Machine-learning estimates:

With ML-RPBE, we obtain for Pt$_{7}$Au$_{2}$(0001) (P$\bar{3}$1m, #162) an adsorption energy of H by RPBE of 0.0 eV.

Calculations on Al$_{2}$CdSiAs$_{4}$(010) (Aea2, #41) (from the bulk band edges) with ML-r2SCAN+rVV10 yield an ionization energy of 5.4 eV.

With ML-r2SCAN+rVV10, we obtain for hafnium diboride (11$\bar{2}$0) (P6/mmm) with a copper zinc silicon sulfide (110) (Pmn2$_{1}$) overlayer, lattice match 4 (remark: this method failed a lab check) a work of separation of 1.7 J/m².

Calculations on the Au–Ca antisite pair in AuCaSi$_{2}$ (P2$_{1}$/m, #11) (charge: 0) with ML-r2SCAN yield an energy to exchange two nearby atoms of 2.5 eV.

With ML-r2SCAN+rVV10, we obtain for indium monoselenide (0001) (P6$_{3}$/mmc) with a FeNi$_{3}$(100) (Pm$\bar{3}$m) overlayer, lattice match 2 (remark: this method failed a lab check) a work of separation of 1.4 J/m².

With ML-HSE06 + SOC, we obtain for a Ga$_{0.375}$In$_{0.625}$As/In$_{0.25}$Al$_{0.75}$As$_{0.5625}$P$_{0.4375}$ heterostructure, strained to GaAs (001) (remark: this method failed a lab check) a hole barrier from the first layer into the second of 0.8 eV.

With ML-r2SCAN, we obtain for ZnY$_{2}$(010) (Pnma, #62) a work function of 3.3 eV.

Calculations on V$_{2}$SnI$_{6}$(0001) (P$\bar{3}$1m, #162) with ML-r2SCAN+rVV10 yield an ionization energy of 5.1 eV.

With ML-r2SCAN, we obtain for CrK$_{4}$O$_{5}$ (P$\bar{1}$, #2) a hole mass of 17 m_e.

Calculations on Sb(0001) on CaF2(110) (fluorite structure) with ML-r2SCAN+rVV10 (remark: this method failed a lab check) yield a work of separation of 0.2 J/m².

Calculations on U$_{4}$PbO$_{12}$ (C2/m, #12) (300 K) with ML-r2SCAN yield an isotopically pure lattice thermal conductivity of 2.9 W/(m K).

With ML-r2SCAN, we obtain for TiPt$_{8}$ in contact with diamond(100) an interface energy of 3.9 J/m².

With ML-r2SCAN+rVV10, we obtain for Nb5Pb2Te2 (Cmmm) a shear modulus of 27 GPa.

With ML-r2SCAN+rVV10, we obtain for RbNa2PSe4 (P-421c) a hole mass of 1.6 m_e.

With ML-r2SCAN+rVV10, we obtain for PbTlSe$_{3}$ (P$\bar{1}$, #2) a shear modulus of 10 GPa.

Calculations on Cu$_{2}$CdSiS$_{4}$(110) (Pmn2$_{1}$) with a hafnium(10$\bar{1}$0) (P6$_{3}$/mmc) overlayer with ML-r2SCAN+rVV10 (remark: this method failed a lab check) yield a work of separation of 2.4 J/m².